Machine-learning estimates, not calculations

At the ML-DFT-HSE06 level, C on O's site next to In on Hf's site in HfO2 in Pca21 shows a binding energy (energy cost of separating the pair) for C_O′′ + In_Hf′ -> (C_O–In_Hf)′′′ of -0.15 eV.

According to ML-predicted DFT-HSE06, the Mn_Ga-Mn_i complex in GaN has a binding energy (energy cost of separating the pair) for Fermi energy at the conduction band edge of 0.98 eV.

At the ML-DFT-HSE06 level, the Ga_Si-La_Si complex in 4H-SiC in P6_3mc shows a binding energy (energy cost of separating the pair) for neutral defects of 0.88 eV.

At the estimated DFT-HSE06 level, the Sc_Al-Ti_Al complex in alpha-Al2O3 shows a binding energy (energy cost of separating the pair) for Sc_Al^{×} + Ti_Al′ -> (Sc_Al–Ti_Al)′ of 0.36 eV.